Estimated by a model fitted to DFT

Calculations on the tantalum (110)/Re-terminated rhenium diboride (0001) interface with ML-predicted r²SCAN+rVV10 (remark: this method has passed no lab check, and failed one on pairs that react) yield a work of separation of 5.9 J/m².
With ML-predicted r²SCAN+rVV10, we obtain for a hexagonal nickel arsenide (101̄1)/cubic hafnium oxide (111) junction (remark: this method failed a lab check: work of separation) a work of separation of 0.93 J/m².
With ML-predicted r²SCAN+rVV10, we obtain for a hexagonal zirconium (0001)/rhombohedral antimony telluride (0001) junction (remark: this method failed a lab check: work of separation) a work of separation of 1.97 J/m².
With ML-predicted r²SCAN+rVV10, we obtain for P6/mmm YSi2(10-10) on P-3m1 SrMg2Bi2(0001) (remark: this method failed a lab check: work of separation) a work of separation of 0.77 J/m².
Calculations on the niobium (110)/V-terminated trivanadium silicide (111) interface with ML-predicted r²SCAN+rVV10 (remark: this method has passed no lab check, and failed one on pairs that react) yield a work of separation of 4.35 J/m².
With ML-predicted r²SCAN+rVV10, we obtain for an orthorhombic trinickel boride (001)/silica (100) (P4₁2₁2) junction (remark: this method failed a lab check: work of separation) a work of separation of 2.47 J/m².
Calculations on a cubic cesium (111)/cubic Ni₃Ge (111) junction with ML-predicted r²SCAN+rVV10 yield a work of separation of 0.99 J/m².
With ML-predicted r²SCAN+rVV10, we obtain for a cubic ErMg (100)/cubic PaAs (100) junction a work of separation of 2.27 J/m².